# Learned estimates of DFT results for known or invented materials (not first-principles results)

We ran ML-HSE06 with spin–orbit coupling on GaSb/AlP0.25Sb0.75 on GaSb(001) (remark: this method failed a lab check) and found that its electron barrier from the first layer into the second is 0.1 eV.
When a SiGe (Ge fraction 0.0625)/SiGe (Ge fraction 0.3125) heterostructure grown on Si₀.₂₅Ge₀.₇₅(001) is calculated with ML-HSE06 with spin–orbit coupling (remark: this method failed a lab check), the electron barrier from the first layer into the second is 0.2 eV.
We ran ML-HSE06 with spin–orbit coupling on a Si₀.₄₀₆₂₅Ge₀.₅Sn₀.₀₉₃₇₅/Si heterostructure grown on Si(001) (remark: this method failed a lab check) and found that its electron barrier from the first layer into the second is -0.1 eV.
When a GaAsP (P fraction 0.125)/AlAsP (P fraction 0.5625) heterostructure grown on In₀.₅₆₂₅Al₀.₄₃₇₅P(001) is calculated with ML-HSE06 with spin–orbit coupling (remark: this method failed a lab check), the electron barrier from the first layer into the second is -0.2 eV.
When a GeSn (Sn fraction 0.09375)/AlAs heterostructure grown on GaAs(001) is calculated with ML-HSE06 with spin–orbit coupling (remark: this method failed a lab check), the electron barrier from the first layer into the second is 0.0 eV.
We ran ML-HSE06 with spin–orbit coupling on a MgSTe (Te fraction 0.125)/ZnCdSe (Zn fraction 0.75) heterostructure grown on InP(110) (remark: this method failed a lab check) and found that its electron barrier from the first layer into the second is -0.8 eV.
When a MgSSe (Se fraction 0.625)/MgSeTe (Te fraction 0.6875) heterostructure grown on ZnTe(001) is calculated with ML-HSE06 with spin–orbit coupling (remark: this method failed a lab check), the electron barrier from the first layer into the second is 0.3 eV.
When a SiSn (Sn fraction 0.0625)/SiGe (Ge fraction 0.96875) heterostructure grown on Si₀.₆₈₇₅Ge₀.₃₁₂₅(001) is calculated with ML-HSE06 with spin–orbit coupling (remark: this method failed a lab check), the electron barrier from the first layer into the second is 0.4 eV.
We ran ML-HSE06 with spin–orbit coupling on an In₀.₁₂₅Al₀.₈₇₅As₀.₄₃₇₅P₀.₅₆₂₅/In₀.₁₂₅Ga₀.₈₇₅As₀.₉₃₇₅P₀.₀₆₂₅ heterostructure grown on GaAs(110) (remark: this method failed a lab check) and found that its electron barrier from the first layer into the second is -0.1 eV.
When an In₀.₀₆₂₅Ga₀.₉₃₇₅As₀.₆₂₅P₀.₃₇₅/In₀.₂₅Al₀.₇₅As₀.₂₅P₀.₇₅ heterostructure grown on GaAs(001) is calculated with ML-HSE06 with spin–orbit coupling (remark: this method failed a lab check), the electron barrier from the first layer into the second is -0.1 eV.
We ran ML-HSE06 with spin–orbit coupling on an AlAsSb (Sb fraction 0.1875)/InAlAs (In fraction 0.25) heterostructure grown on InP(001) (remark: this method failed a lab check) and found that its electron barrier from the first layer into the second is 0.1 eV.
When an InAlP (In fraction 0.75)/ZnMgSe (Zn fraction 0.4375) heterostructure grown on InP(001) is calculated with ML-HSE06 with spin–orbit coupling (remark: this method failed a lab check), the electron barrier from the first layer into the second is 0.2 eV.